Machine-learning estimates, not calculations

1. cubic HfN(100) grown on cubic CaF2(110): ML-r²SCAN+rVV10 (remark: this method failed a lab check: work of separation) W_sep 1.05 J m⁻²
2. tetragonal V3S(110) grown on hexagonal YCu5(11-21): ML-r²SCAN+rVV10 W_sep 2.74 J m⁻²
3. cubic VRh3(100) grown on orthorhombic ZrO2(100): ML-r²SCAN+rVV10 (remark: this method failed a lab check: work of separation) W_sep 2.83 J m⁻²
4. P6/mmm MgB2(10-11) on Im-3m W(110): ML-r²SCAN+rVV10 W_sep 4.4 J m⁻²